A fitted model's guesses for possibly hypothetical materials (not first-principles results).

cubic Ti16Nb6Si7(100) surface in Fm-3m, #225; ML-DFT (r2SCAN); electron work function: 3.9 eV
orthorhombic ZrLa2N3(011) surface in Immm, #71; ML-DFT (r2SCAN); electron work function: 2.2 eV